Surrogate-model predictions for materials that may not exist

crystal	space group	case	functional	remark	result
HfMg7WN8	P321, #150	N_i center	ML-r²SCAN with HSE06 band edges	further charges may be stable	transition level above valence band (0/-1) 1.91 eV
AgMg(110) in contact with TiO2(110) (brookite structure)	-	-	ML-r²SCAN+rVV10	this method failed a lab check	work of separation 1.33 J/m²